Predictions of a model fitted to DFT for materials that may not exist (not simulated directly).

crystal & space group & system & theory & result \\
\hline
Al7Lu5O18 & P-31m, trigonal & - & ML-HSE06 hybrid DFT & estimated band gap 5.71 eV \\
amorphous Ge13Te16S56Se15 & - & - & an ML model of a learned potential & density (d) 3.30 g/cm3 \\
Pb(111)/monolayer TiS3 & - & - & ML-r2SCAN+rVV10 & work of separation without relaxation 0.50 J/m2 \\
Cu3Ag4 & I4/mmm & (001) surface & ML-BEEF-vdW, on RPBE's structures & BEEF-vdW oxygen adsorption energy E_ads 1.65 eV \\